Estimates, from a fitted model

# ML-estimated formation enthalpy [eV atom⁻¹]; ML-estimated modulus of rigidity [GPa]; ML-estimated thermal conductivity k [W/(cm K)]
GaSb3O3F12: -2.29, 23.9, 0.018
CePd2O6 (space group C2/m, No. 12): -1.55, 62, 0.080
PRe: -0.38, 120, 0.24
InAg2: -0.05, 22.9, 1.0
Li2CrF4: -2.99, 28.0, 0.023
CrBeO4: -2.07, 25.6, 0.080
Li3NO4: -1.49, 26.9, 0.028
Pt2C3: 0.31, 73, 0.26
SnTe0.95Cl0.05: -0.31, 20.5, 0.023
CeLa7O12: -3.77, 47.8, 0.027
EuH3: -0.55, 29.1, 0.049
Ag2Se2O7: -0.62, 11.5, 0.015
Mn1.12Cd0.01Sb (space group P63/mmc, No. 194): -0.22, 30.3, 0.09
SiPd5: -0.41, 55, 0.31
Hf2P5: -0.88, 77, 0.08
AlOF: -3.73, 108, 0.25
Ga3FeP4: -0.45, 45.6, 0.13
Ir3O4: -0.65, 84, 0.19
InNF4: -1.74, 11.1, 0.015
LaGaFe4: -0.16, 42.8, 0.09
Rb2TiF6: -3.44, 14.1, 0.016
MoC: -0.19, 238, 1.3
Tl2Ga6Ge6Te9: -0.33, 18.5, 0.015
Co2GeNb: -0.39, 74, 0.16